At the ML-RPBE level, a (100)-oriented Y3Sn surface (Pm-3n) shows an adsorption energy of H by RPBE of -0.94 eV.
At the ML-DFT (r2SCAN) level, a (001)-oriented CeMo2Sn2N surface (P4/mmm) shows an adsorption energy of H by r2SCAN of -0.13 eV.
At the ML-DFT (r2SCAN) level, a (0001)-oriented CaAg6Pd4Pt6Au4 surface (R-3m) shows an adsorption energy of F by r2SCAN of -0.34 eV.
At the ML-RPBE level, the (101) surface of PdFeH (P4/nmm) shows an adsorption energy of H by RPBE of -0.18 eV.
According to an ML model of the study of adsorption in HSE06+D4 (starting from r²SCAN's structures), a (010)-oriented ZnBe2Se3 surface (Fdd2) has an adsorption energy of H by HSE06+D4 of 1.65 eV.
According to ML-RPBE, a (10-10)-oriented Hf2TaCrN4 surface (P6_3/mmc) has an adsorption energy of N by RPBE of -1.12 eV.
According to an ML model of the study of adsorption in HSE06+D4 (starting from r²SCAN's structures), a (01-13)-oriented Sn9C2O4 surface (P-3c1) has an adsorption energy of OH by HSE06+D4 of -0.23 eV.
According to ML-RPBE, a (112)-oriented CuNiO2 surface (I4_1/amd) has an adsorption energy of H by RPBE of -1.07 eV.
At the ML model of the study of adsorption in HSE06 (starting from r²SCAN's structures) level, a (100)-oriented Tl2ZrSnS4 surface (C2/c) shows an adsorption energy of O by HSE06 of 1.79 eV.
According to ML-RPBE, a (100)-oriented Ag2CuPS4 surface (Pmn2_1) has an adsorption energy of O by RPBE of 1.80 eV.
At the ML-RPBE level, a (100)-oriented Be2SiON2 surface (Cmc2_1) shows an adsorption energy of S by RPBE of 0.82 eV.
At the ML model of the study of adsorption in HSE06 (starting from r²SCAN's structures) level, a (001)-oriented Zr5Co4Mg surface (P4/mmm) shows an adsorption energy of OH by HSE06 of -1.91 eV.